Surrogate-model predictions

* Rb₂PbCl₆(110) on a LaSb₅O₁₂(10-14) substrate: surrogate r²SCAN+rVV10 work of separation 0.37 J/m^2
* LaSn₃(100) on a SrN₂O₆(100) substrate: surrogate r²SCAN+rVV10 (remark: this method failed a lab check: work of separation) work of separation 0.92 J/m^2
* P-6m2 TaN(11-20) on P4/nmm PbClF(001): surrogate r²SCAN+rVV10 (remark: this method failed a lab check: work of separation) work of separation 1.18 J/m^2
* Co₂MnSi(111) on a Sb(0001) substrate: surrogate r²SCAN+rVV10 work of separation 2.36 J/m^2
* TaRu(110) on a ZnGeP₂(100) substrate: surrogate r²SCAN+rVV10 (remark: this method failed a lab check: work of separation) work of separation 2.85 J/m^2
* WC(10-11) on a TiAl(001) substrate: surrogate r²SCAN+rVV10 work of separation 5.15 J/m^2
* PtSe₂(0001) on a LaSb(100) substrate: surrogate r²SCAN+rVV10 work of separation 0.67 J/m^2
* Sr(0001) on a Bi₂Te₂Se(0001) substrate: surrogate r²SCAN+rVV10 (remark: this method failed a lab check: work of separation) work of separation 1.32 J/m^2